Surrogate-model predictions for possibly hypothetical materials (not simulated directly)

the scandium zirconium barium nitride ScZr<sub>2</sub>Ba<sub>6</sub>N<sub>11</sub> (C2/m) was studied in ML-r2SCAN, where its predicted energy gap equals 0.89 eV. Within ML-r2SCAN, LiInSi<sub>5</sub>Bi<sub>6</sub> (P31m) is found to have a predicted energy gap of 0.00 eV. BaSr<sub>2</sub>Mg<sub>6</sub>Ge<sub>3</sub>Pd<sub>3</sub> (P3m1) was studied in ML-r2SCAN, where its predicted energy gap equals 0.00 eV. Ti<sub>26</sub>Ta<sub>4</sub>Mo<sub>2</sub>C<sub>19</sub>N<sub>13</sub> (P4/mmm) was studied in ML-r2SCAN, where its predicted energy gap equals 0.00 eV. Within ML-r2SCAN, YVRu<sub>2</sub> intermetallic (I4<sub>1</sub>/amd) is found to have a predicted energy gap of 0.00 eV. Within ML-r2SCAN+U, NiFe<sub>2</sub>SiO<sub>6</sub> (Cmcm) is found to have a predicted energy gap of 2.10 eV. the barium zinc sulfide BaZn<sub>3</sub>S<sub>4</sub> (P3<sub>1</sub>21) was studied in ML-r2SCAN, where its predicted energy gap equals 2.53 eV. Within ML-r2SCAN, Rb3GaSe (P21) is found to have a predicted energy gap of 0.04 eV.